{"compound": "TaB2 contact to 4H-SiC(000-1)", "method": "ML-r2SCAN with HSE06 band edges", "remark": "this method failed a lab check", "n-type Schottky barrier [eV]": 0.3}
{"compound": "TiSb2 contact to β-Ga2O3(100)", "method": "ML-r2SCAN with HSE06 band edges", "remark": "this method failed a lab check", "n-type Schottky barrier [eV]": 0.3}
{"compound": "YH2 contact to GaSb(001)", "method": "ML-r2SCAN with HSE06 band edges", "remark": "this method failed a lab check", "n-type Schottky barrier [eV]": 0.1}
{"compound": "Er5Ga3 on Ge(111)", "method": "ML-r2SCAN with HSE06 band edges", "remark": "this method failed a lab check; 4f levels left out", "n-type Schottky barrier [eV]": 0.4}
{"compound": "ZrRu on InAlAs2(001)", "method": "ML-r2SCAN with HSE06 band edges", "remark": "this method failed a lab check", "n-type Schottky barrier [eV]": 0.5}
{"compound": "ZrRuSi contact to AlGaSb2(110)", "method": "ML-r2SCAN with HSE06 band edges", "remark": "this method failed a lab check", "n-type Schottky barrier [eV]": 0.4}
{"compound": "HfRh contact to ZnO(0001)", "method": "ML-r2SCAN with HSE06 band edges", "remark": "this method failed a lab check", "n-type Schottky barrier [eV]": -0.7}
{"compound": "PtTe on O-terminated diamond(001)", "method": "ML-r2SCAN with HSE06 band edges", "remark": "this method failed a lab check", "n-type Schottky barrier [eV]": 2.5}
{"compound": "PdZn contact to Ge(001)", "method": "ML-r2SCAN with HSE06 band edges", "remark": "this method failed a lab check", "n-type Schottky barrier [eV]": 0.6}
{"compound": "Sc on Ge(001)", "method": "ML-r2SCAN with HSE06 band edges", "remark": "this method failed a lab check", "n-type Schottky barrier [eV]": 0.2}
{"compound": "Zr5Pb3 contact to SiGe(110)", "method": "ML-r2SCAN with HSE06 band edges", "remark": "this method failed a lab check", "n-type Schottky barrier [eV]": 0.6}
{"compound": "ScSb contact to 3C-SiC(001)", "method": "ML-r2SCAN with HSE06 band edges", "remark": "this method failed a lab check", "n-type Schottky barrier [eV]": 0.4}
{"compound": "ErGa3 contact to Si(110)", "method": "ML-r2SCAN with HSE06 band edges", "remark": "this method failed a lab check; 4f levels left out", "n-type Schottky barrier [eV]": 0.5}
{"compound": "Hf2Si contact to diamond(001)", "method": "ML-r2SCAN with HSE06 band edges", "remark": "this method failed a lab check", "n-type Schottky barrier [eV]": 3.9}
{"compound": "WP2 contact to Si(110), with segregated Pt", "method": "ML-r2SCAN with HSE06 band edges", "remark": "this method failed a lab check", "n-type Schottky barrier [eV]": 0.6}
{"compound": "WGe2 contact to AlGaN2(000-1)", "method": "ML-r2SCAN with HSE06 band edges", "remark": "this method failed a lab check", "n-type Schottky barrier [eV]": 1.5}
{"compound": "AuIn2 on CdSe(0001)", "method": "ML-r2SCAN with HSE06 band edges", "remark": "this method failed a lab check", "n-type Schottky barrier [eV]": -0.1}
{"compound": "SrGe on 4H-SiC(0001)", "method": "ML-r2SCAN with HSE06 band edges", "remark": "this method failed a lab check", "n-type Schottky barrier [eV]": 0.7}
{"compound": "Ti2Ga3 contact to GaAs(110)", "method": "ML-r2SCAN with HSE06 band edges", "remark": "this method failed a lab check", "n-type Schottky barrier [eV]": 0.5}
{"compound": "NiB contact to Cd2SeTe(001)", "method": "ML-r2SCAN with HSE06 band edges", "remark": "this method failed a lab check", "n-type Schottky barrier [eV]": 0.1}
{"compound": "Ni2B on Si(111), with segregated Ga", "method": "ML-r2SCAN with HSE06 band edges", "remark": "this method failed a lab check", "n-type Schottky barrier [eV]": 0.6}
{"compound": "PdSb contact to GaN(0001)", "method": "ML-r2SCAN with HSE06 band edges", "remark": "this method failed a lab check", "n-type Schottky barrier [eV]": 0.9}
{"compound": "YH2 on ZnS(001)", "method": "ML-r2SCAN with HSE06 band edges", "remark": "this method failed a lab check", "n-type Schottky barrier [eV]": 0.7}
{"compound": "TaRu contact to diamond(001)", "method": "ML-r2SCAN with HSE06 band edges", "remark": "this method failed a lab check", "n-type Schottky barrier [eV]": 4.2}
{"compound": "Cr contact to 6H-SiC(0001)", "method": "ML-r2SCAN with HSE06 band edges", "remark": "this method failed a lab check", "n-type Schottky barrier [eV]": 1.1}
{"compound": "RuAl on β-Ga2O3(-201)", "method": "ML-r2SCAN with HSE06 band edges", "remark": "this method failed a lab check", "n-type Schottky barrier [eV]": -0.1}
{"compound": "Y3Si5 on 6H-SiC(0001)", "method": "ML-r2SCAN with HSE06 band edges", "remark": "this method failed a lab check", "n-type Schottky barrier [eV]": 0.8}
{"compound": "YGa on O-terminated diamond(001)", "method": "ML-r2SCAN with HSE06 band edges", "remark": "this method failed a lab check", "n-type Schottky barrier [eV]": 3.9}
{"compound": "MgY contact to β-Ga2O3(001)", "method": "ML-r2SCAN with HSE06 band edges", "remark": "this method failed a lab check", "n-type Schottky barrier [eV]": -0.1}
{"compound": "PdCu contact to InAlP2(001)", "method": "ML-r2SCAN with HSE06 band edges", "remark": "this method failed a lab check", "n-type Schottky barrier [eV]": 1.1}
{"compound": "ScPd3 contact to AlN(10-10)", "method": "ML-r2SCAN with HSE06 band edges", "remark": "this method failed a lab check", "n-type Schottky barrier [eV]": 2.7}
{"compound": "Mg2Au contact to Si(110)", "method": "ML-r2SCAN with HSE06 band edges", "remark": "this method failed a lab check", "n-type Schottky barrier [eV]": 0.6}